Approximate values: calculated results with some random noise added.

[approximate r²SCAN with HSE06 band edges] The hole Schottky barrier for Rh2Sb on β-Ga2O3(100) (remark: this method failed its lab check) is about 3.90 eV.
Approximate r²SCAN with hybrid band edges predicts the ΔE_v (hole barrier) for the amorphous SiTiO4/4H-SiC interface (remark: a learned potential made the glass) to be about 2.43 eV.
For a film of CoSn2 on 6H-SiC(0001) (remark: this method failed its lab check), approximate r²SCAN with HSE06 band edges gives the hole Schottky barrier as about 1.78 eV.
For reference, the approximate r²SCAN with HSE06 band edges hole Schottky barrier for a film of PtTe on GaN(0001) (remark: this method failed its lab check) is about 3.01 eV.
For a film of Yb on Ge(111), the hole Schottky barrier expected from approximate r²SCAN with HSE06 band edges is 0.31 eV.
The table lists the approximate r²SCAN+rVV10 with HSE06 band edges hole Schottky barrier for a tetragonal Sn(100) contact on tetragonal MnF2(101) (remark: this method failed a lab check: a barrier's change between two metals on one substrate) as 2.61 eV.
Approximate r²SCAN with hybrid band edges ΔE_v (hole barrier) for amorphous MgSiO3 on Ge7Sn (remark: a learned potential made the glass; this method failed its lab check): 3.53 eV.
System: a film of Pd3P on GaSb(110) (remark: this method failed its lab check); functional: approximate r²SCAN with HSE06 band edges; hole Schottky barrier: about 0.0 eV.
Using approximate r²SCAN+rVV10 with HSE06 band edges, we find that the hole Schottky barrier for a cubic DyH2(111) contact on cubic GeTe(111) (remark: this method failed a lab check: a barrier's change between two metals on one substrate; 4f levels left out) is 0.05 eV.
